Crystal & Symmetry & Theory & Result \\
\hline
Y5IrIn2 intermetallic & Pbam & ML-DFT-r2SCAN & D(E_F) 0.686 per eV per atom \\
Ca2MgRh4Ga3 & P-4m2 & ML-DFT-r2SCAN & smallest eigenvalue of the unscreened plasma frequency tensor 3.09 eV \\
Cu12OsRuAu10 & Cmmm & ML-DFT-r2SCAN & ε′(633 nm) -13.7 \\
aluminum chromium iron germanide (Al2Cr7Fe2Ge) & P-62m & ML-DFT-r2SCAN & D(E_F) 0.491 per eV per atom \\